| crystal | symmetry | theory | DOS at EF [per eV per atom] |
|---|---|---|---|
| Th2Au3Sb5 | R-3m | ML-r2SCAN+rVV10 | 0.348 |
| Ag2CuP | P63cm | ML-r2SCAN+rVV10 | 0.157 |